Estimates for ideal, clean interfaces

| Crystal | Theory | Remark | Work of separation [J/m²] |
|---|---|---|---|
| R-3 Mo3Te4(01-12) on Im-3m Fe(110) | ML-estimated r2SCAN+rVV10 | - | 1.4 |
| Mg(0001)/HfC(110) interface | ML-estimated r2SCAN+rVV10 | this method has passed no lab check, and failed one on pairs that react | 3 |
| fcc Pt(100)/tetragonal MnGa(001) stack | ML-estimated r2SCAN+rVV10 | - | 6.3 |
| cubic YIr₂(110)/cubic ZrRh₃(110) stack | ML-estimated r2SCAN+rVV10 | - | 5 |
| orthorhombic PtGe₂(110)/pyrite-type PdAs₂(110) stack | ML-estimated r2SCAN+rVV10 | - | 1.9 |
| rhombohedral BaSnF₆(01-12)/orthorhombic BeSiN₂(010) stack | ML-estimated r2SCAN+rVV10 | - | 1.7 |
| cubic CoSi₂(110)/orthorhombic Sr₂PdO₃(001) stack | ML-estimated r2SCAN+rVV10 | this method failed a lab check: work of separation | 0.8 |
| Ni(001)/Nb₂O₅(100) interface | ML-estimated r2SCAN+rVV10 | this method failed a lab check: a work of adhesion's change between two substrates | 1.5 |
| orthorhombic TiGe₂(111)/tetragonal AgInSe₂(101) stack | ML-estimated r2SCAN+rVV10 | this method failed a lab check: work of separation | 0.7 |
| tetragonal SnO(001)/antiperovskite K₃AuO(110) stack | ML-estimated r2SCAN+rVV10 | - | 0.3 |
| Cmcm CrB(111) on P63/mmc La(0001) | ML-estimated r2SCAN+rVV10 | - | 3.2 |
| bcc Li(110)/hexagonal Co(0001) stack | ML-estimated r2SCAN+rVV10 | - | 2.2 |
| monoclinic LaTaO₄(001)/rhombohedral NaLuS₂(10-14) stack | ML-estimated r2SCAN+rVV10 | - | 1 |
| Pnma Sr3GeO(100) on P31c Ge3N4(10-10) | ML-estimated r2SCAN+rVV10 | - | 2.9 |
| cubic MgTe₂(100)/rhombohedral AlF₃(01-12) stack | ML-estimated r2SCAN+rVV10 | - | 0.9 |
| W(110)/zinc blende-structured SiC(110) interface | ML-estimated r2SCAN+rVV10 | this method failed its lab check | 4 |